Values estimated by a neural network for real and hypothetical materials (not simulated directly).

compound & space group & method & remark & result \\
\hline
monoclinic C4H6NiO6 & P2_1/c, no. 14 & ML-r²SCAN+U+rVV10 & - & modulus of rigidity 16 GPa \\
a-MgO-ZrO2 (molar ratio 56:44) & - & ML-r²SCAN+rVV10 & a learned potential made the glass & material density 4.4 g/cm^3 \\
rhombohedral LaMo(BO3)2 & R-3, no. 148 & ML-r²SCAN+U & - & conduction-band effective mass 2.7 m_e \\
SiGe (Ge content 81.25%)/Si0.375Ge0.59375Sn0.03125 heterostructure on a (001) Si0.625Ge0.375 substrate & - & ML-HSE06 + spin-orbit coupling & this method failed a lab check & barrier height for holes going from the first layer to the second layer 0.1 eV \\